Estimates for ideal, clean interfaces

At the surrogate r²SCAN+rVV10 level, Pm-3m LaPd3(100) on Pnma LaYO3(100) (remark: this method failed a lab check: work of separation) shows a work per unit area to separate the interface into two free surfaces of 1.3 J/m^2.
According to surrogate r²SCAN+rVV10, a TmAu(110) [Pm$\bar{3}$m]/Ag$_2$SeO$_4$(011) [Fddd] junction (remark: this method failed a lab check: work of separation) has a work per unit area to separate the interface into two free surfaces of 2.8 J/m^2.